Estimates, from a fitted model

For each compound: ML-estimated energy of formation [eV per atom]; ML-estimated bulk modulus [GPa]; ML-estimated thermal conductivity λ [W/(m K)]
K8Mn3PtCl22: -1.64, 16, 0.79
Li15Zr3FeF30: -3.40, 55, 2.44
IrIn2: -0.27, 120, 26.4
YF2: -3.74, 80, 10.0
CeEuS3: -2.30, 78, 1.46
HgH: 0.18, 21, 9.6
SrLu2Al3Ag3O10: -2.72, 130, 1.91
IrFe2: -0.09, 200, 42.5
NaCa2ClO6: -1.81, 63, 1.80
AlCo2Ge (Fm-3m, cubic): -0.43, 190, 31.1
SnY2: -0.73, 63, 3.77
Cu15RuO17 (Pmm2): -0.80, 120, 4.02
CaNi5: -0.14, 130, 46.6
OsBi2: 0.20, 90, 2.81
Li4B3: -0.20, 49, 37.2
LaCoSe3: -1.28, 67, 1.14
ordered BeSi0.5Ge0.5O3: -2.79, 130, 9.9
Rb2LaSb2ClO7: -2.24, 48, 1.48
OPt7: -0.08, 270, 31.6
YSb13: -0.17, 44, 7.4
Cs2Se: -1.32, 14, 0.78
Na6Zn6Co5Mo3O24: -1.80, 80, 2.08
FeReCl6N: -0.70, 15, 1.58
Cs4CdBr6: -1.86, 12, 0.391
DyV4As3O19: -2.17, 63, 2.68
TiInPd2: -0.57, 140, 8.5
O3IF: -0.50, 22, 2.22
GdCo: -0.17, 65, 12.8
As3Hf2LiO12: -2.37, 90, 3.69
Cs3P: -0.39, 14, 0.492
VSb2Bi: -0.11, 60, 7.4
ScBr3: -1.99, 15, 1.70